Estimates for ideal, clean interfaces

Calculations on Ga(010) on Sr-ended SrHfO3(101) (orthorhombic perovskite structure) with surrogate r2SCAN+rVV10 (remark: this method failed a lab check: a work of adhesion's change between two substrates) yield a separation work of 0.91 J/m2. Calculations on hexagonal Zr(0001)/ZrSi2-type HfGe$_{2}$(021) with surrogate r2SCAN+rVV10 yield an ideal work of separation (W$_{sep}$) of 3.32 J/m2.